Predictions of a model fitted to DFT for known or invented materials

Ac2AgBi2O7 (actinium silver bismuth oxide) (C2/m, no. 12); ML-r²SCAN+U; ΔEf: -2.1 eV/atom